Within ML-r2SCAN meta-GGA, NiGeAsSb (C2/c) is found to have a vibrational free energy F_vib at T = 600 K of -161 meV/atom.

NiMoO₄ (Cmcm) was studied in ML-r²SCAN+U, where its vibrational free energy F_vib at T = 600 K equals -38 meV/atom.

K₆O₂ICl (P4/mmm) was studied in ML-r²SCAN+rVV10, where its vibrational free energy F_vib at T = 600 K equals -207 meV/atom.

LaLiO (P4/nmm) was studied in ML-r2SCAN meta-GGA, where its vibrational free energy F_vib at T = 600 K equals -103 meV/atom.